Estimates for ideal, clean interfaces

formula, theory, remark, work of separation [J/m²]
Aem2 Bi₂TeO₅(100) covered by Pm3̄m ZrRh₃(110), ML-estimated r²SCAN+rVV10, this method failed a lab check: work of separation, 1.72
R3̄m KErTe₂(101̄4) covered by Fm3̄m KBr(110), ML-estimated r²SCAN+rVV10, -, 0.37
P4̄3m Cu₃NbSe₄(100) covered by Fd3̄m LaPt₂(110), ML-estimated r²SCAN+rVV10, this method failed a lab check: work of separation, 1.66
Pnma BaI₂(101) covered by R3̄m Ge₄As₂Te₇(0001), ML-estimated r²SCAN+rVV10, -, 0.2
Fm-3m Co2FeAl(110) on P6/mmm YSi2(10-11), ML-estimated r²SCAN+rVV10, -, 2.87
R3̄m PtCoO₂(0001) covered by P3̄m1 Ni₂In₃(101̄0), ML-estimated r²SCAN+rVV10, -, 4.33
I4/mmm K2MgH4(001) on R-3 La4Ti3O12(0001), ML-estimated r²SCAN+rVV10, -, 0.56
Pnma Ru₂Si(001) covered by P4₂/mnm MoO₂(100), ML-estimated r²SCAN+rVV10, -, 1.68
F4̄3m GaAs(111)A covered by R3̄m RbDyS₂(0001), ML-estimated r²SCAN+rVV10, -, 0.3
I4̄2d SiO₂(110) covered by I4/mmm OsAl₂(001), ML-estimated r²SCAN+rVV10, -, 2.04
P6₃/mmc Li₃P(0001) covered by Pm3̄m FeRh(110), ML-estimated r²SCAN+rVV10, this method failed a lab check: work of separation, 1.24
Fd3̄m Ge(100) covered by Pnma BaH₂(001), ML-estimated r²SCAN+rVV10, -, 1.3
R-3m BaNiF6(10-10) on F-43m BN(100), ML-estimated r²SCAN+rVV10, -, 2.56
C2/m Ni₃Sn₄(201̄) covered by P2₁3 PdGa(110), ML-estimated r²SCAN+rVV10, -, 2.51
P6₃/mmc InGaO₃(0001) covered by Pnma LaScO₃(100), ML-estimated r²SCAN+rVV10, -, 1.79
I4₁md TaAs(103) covered by Fm3̄m Fe₃Al(100), ML-estimated r²SCAN+rVV10, -, 3.12